All results below come from a machine-learned surrogate that estimates what the named method would give; none is a calculation or measurement. Some random noise has been added.

For Te on the F sublattice in the first coordination shell of a single Ba atom replacing Ca in CaF2, the pair binding energy (energy of the isolated neutral defects minus that of the neutral pair) expected from ML-estimated HSE06 is 0.09 eV.
Evaluating the complex binding energy (sum of the two neutral formation energies minus that of the neutral pair) for a defect pair in ZrSiO4 with Mn at an interstitial site next to one Pd atom in place of a host Si atom with ML-estimated HSE06 gives 6.77 eV.
For the Pd interstitial adjacent to Li at an interstitial site in 3C-SiC, the defect binding energy (pair and separate parts all uncharged, positive means bound) expected from ML-estimated HSE06 is 1.5 eV.
For reference, the ML-estimated HSE06 pair binding energy (neutral charge states, negative if unbound) for a single Ba atom replacing Te adjacent to substitutional Sb on the Mo site in monolayer MoTe2 is 1.8 eV.
For one Au atom in place of a host Y atom immediately neighbouring Pt substituting for Y in bixbyite Y2O3, we find the ML-estimated HSE06 pair binding strength (energy by which the neutral pair lies below its separate neutral constituents) to be about -0.4 eV.
Property: pairwise binding energy; system: the product of interstitial Ni falling into a single Sc vacancy in bixbyite Sc2O3 (remark: all defects neutral); ML-estimated HSE06 value: 7.8 eV.
The ML-estimated HSE06 defect-pair binding energy for an adsorbed S atom and the Au adatom in adjacent positions in the monolayer WS2 lattice (remark: all defects neutral) is 1.72 eV.
When monolayer MoS2 with the S vacancy sitting right next to Sb at a site normally held by Mo is treated with ML-estimated HSE06, the pair binding strength (energy by which the neutral pair lies below its separate neutral constituents) is about 2.5 eV.
